{"compound": "amorphous La44Ti42Ta14 oxide", "method": "an ML model of a learned potential", "density [g/cm³]": 5.73}